# Machine-learning estimates for known or invented materials (not simulated directly)

[ML-r2SCAN+rVV10 with HSE06 band edges] Pm3̄m YPt₃(100) deposited on Pm3̄m CsPbF₃(100) (remark: this method failed a lab check): electron barrier = 1.32 eV
[ML-r2SCAN+rVV10] cesium orthoborate (Pbam): shear modulus = 9.7 GPa
[ML-r2SCAN] Ca2HfO4 (Pbca): mean linear thermal expansion at 300 K = 7.7 ppm/K
[ML-r2SCAN+rVV10] Ag(100)/single-layer GaSe: unrelaxed work of separation = 0.52 J/m²
[ML-r2SCAN] amorphous Zr–Ba–O (26.5 at.% Zr, 10.3 at.% Ba and 63.2 at.% O) (remark: a learned potential made the glass): static dielectric constant = 19.6
[ML-r2SCAN] CoGeB glass (atomic ratio Co:Ge:B = 63:8:29) (remark: a learned potential made the glass): formation energy = -0.01 eV/atom
[ML-r2SCAN] Ca₄RuO₆ (R3̄c), (Ca_Ru + Ru_Ca) defect complex, charge: 0: energy to exchange two nearby atoms = 3.28 eV
[ML-r2SCAN] Li7Ca2CuN4 (Imm2): electronic permittivity by r2SCAN = 5.85
[ML-r2SCAN+rVV10] amorphous Si–Mg–O–N (27.6 at.% Si, 18.4 at.% Mg, 14.6 at.% O and 39.4 at.% N) (remark: a learned potential made the glass): density = 2.94 g/cm³
[ML-r2SCAN] Sr₃Ga₂O₆ (I4/mmm), neutral oxygen vacancy, oxygen chemical potential at its upper limit: formation energy = 4.64 eV
[ML-HSE06] amorphous As61Ta39 oxynitride with 39% N (remark: a learned potential made the glass): estimated gap with tail states = 2.99 eV
[ML-r2SCAN0] Tb₂GaO₅ (Cmcm): static dielectric constant = 11.2
[ML-r2SCAN+rVV10] bilayer of PbSe₂ (remark: this method failed a lab check): work of separation = 0.336 J/m²
[ML-r2SCAN] K/H-terminated diamond(001) interface: interface energy = 0.61 J/m²
[ML-rev-vdW-DF2] BaLaPd₄GeSi₃ (P4/mbm): estimated band gap = 0.00 eV
[ML-r2SCAN+rVV10] arsenic(V) sulfide (Fdd2) (remark: without LO-TO splitting): highest zone-center phonon frequency = 483 cm⁻¹